# Surrogate-model predictions for materials that may not exist (not calculations)

Task: estimate the ML-DD-RSH-CAM result for Cl substituting for O in Sn(TeO<sub>3</sub>)<sub>2</sub> [P2<sub>1</sub>/c, monoclinic] (remark: further charges may be stable).
Answer: acceptor level (-1/0) above E<sub>v</sub> 4.70 eV

Task: estimate the ML-r²SCAN with HSE06 band edges result for N on Y's site in Mg3YN3 [P63/mmc] (remark: further charges may be stable).
Answer: acceptor level (-1/0) above E<sub>v</sub> 1.66 eV